1. Nb$_3$AuAl$_2$ (Cmmm, #65), (010) slab: ML-DFT-r2SCAN E$_{vac}$ − E$_F$ 4.34 eV
2. amorphous Te-S-Mg (38 at.% S and 7 at.% Mg, balance Te): ML-r2SCAN with HSE06's shift (remark: a learned potential made the glass; this method failed a lab check) predicted Tauc bandgap E$_g$ 0.69 eV